Machine-learning estimates, not calculations

Crystal & Functional & Remark & Work of separation [J m-2] \\
\hline
Ccce AuSn4(010) on C2/c BiO2(11-1) & ML-r2SCAN+rVV10 & this method failed a lab check: work of separation & 1.43 \\